Crystal; Symmetry; Case; Method; Migration energy [eV]
Pt3Ge; Pm-3m; Pt migration by the interstitial mechanism, path: the easiest; ML-r2SCAN on a learned potential's paths; 0.8
SnSe; I4/m; Se migration by the interstitial mechanism, path: the easiest; ML-HSE06 on a learned potential's paths; 0.4
Ni₂CoGe; #216; vacancy-mediated Ni self-diffusion, path: the easiest; ML-r2SCAN on a learned potential's paths; 0.9
BaPtO₃; #19; vacancy-mediated Ba self-diffusion, ion charge: 2, path: the easiest; ML-HSE06 on a learned potential's paths; 1.3
BeGa₂SnN₄; #121; Beᵢ diffusion, ion charge: 2, path: the easiest; ML-r2SCAN on a learned potential's paths; 1.8
SbZn2O2(PO4); Pnma; Zn migration by the interstitial mechanism, charge: 2, path: the easiest; ML-r2SCAN on a learned potential's paths; 0.5
ZrTa₂O₇; #62; vacancy-mediated O self-diffusion, ion charge: -2, path: the easiest; ML-r2SCAN on a learned potential's paths; 0.8
Hf₂Y₂O₇; #227; Yᵢ diffusion, ion charge: 3, path: the easiest; ML-HSE06 on a learned potential's paths; 2.0
Na3DyO3; R-3; Na migration by the interstitial mechanism, charge: 1, path: the easiest; ML-HSE06 on a learned potential's paths; 0.5
BaAgAl₆; #123; Baᵢ diffusion, path: the easiest; ML-r2SCAN on a learned potential's paths; 0.8
MoSeS; #186; Seᵢ diffusion, ion charge: 1, path: the easiest; ML-r2SCAN on a learned potential's paths; 0.5
LiRhSe2; P-3m1; Se migration by the vacancy mechanism, charge: -2, path: the easiest; ML-HSE06 on a learned potential's paths; 1.3
LiY₄AsS₂O₁₅; #15; vacancy-mediated O self-diffusion, ion charge: -2, path: the easiest; ML-HSE06 on a learned potential's paths; 0.7
VO₂; #136; vacancy-mediated O self-diffusion, ion charge: -2, path: the easiest; ML-r2SCAN+U on a learned potential's paths; 0.7
In₆WO₁₂; #148; vacancy-mediated O self-diffusion, ion charge: -2, path: the easiest; ML-HSE06 on a learned potential's paths; 0.9
Dy4In2O9; Ia-3; Dy migration by the vacancy mechanism, charge: 3, path: the easiest; ML-HSE06 on a learned potential's paths; 2.4
TaTiSe₆; #29; vacancy-mediated Se self-diffusion, path: the easiest; ML-r2SCAN+rVV10 on a learned potential's paths; 0.9
Sr₄Ca₆Zr₁₀Al₅; #123; vacancy-mediated Ca self-diffusion, path: the easiest; ML-r2SCAN on a learned potential's paths; 0.6
Ni₅InP; #123; Niᵢ diffusion, path: the easiest; ML-r2SCAN on a learned potential's paths; 0.6
Al₃VO₇; #146; vacancy-mediated O self-diffusion, ion charge: -2, path: the easiest; ML-HSE06 on a learned potential's paths; 1.0
Au₂SnS₂; #14; vacancy-mediated Sn self-diffusion, ion charge: 3, path: the easiest; ML-HSE06 on a learned potential's paths; 1.1
Mn2C; Pbcn; Mn migration by the vacancy mechanism, path: the easiest; ML-r2SCAN on a learned potential's paths; 1.2
Zn₂ScAlS₅; #156; vacancy-mediated Zn self-diffusion, ion charge: 2, path: the easiest; ML-HSE06 on a learned potential's paths; 1.0
IrPt; #166; vacancy-mediated Ir self-diffusion, path: the easiest; ML-r2SCAN on a learned potential's paths; 2.1